monoclinic CuGaHfS3 (space group P2_1/m, #11) | ML-r²SCAN shifted to the HSE06 gap | direct-transition absorption onset at α = 1 × 10⁴ cm⁻¹ 1.81 eV
tetragonal AuGe9Sc2 (space group P4/mmm, #123) | ML-r²SCAN | interband ε2 at 3 eV 16.8